Machine-learning estimates, not calculations

Task: estimate the ML-predicted HSE06 result for the nearest-neighbour configuration of the Ag_Si substitutional defect and Ag occupying one Si site in silicon.
Answer: binding energy, neutral complex from neutral partners 1.71 eV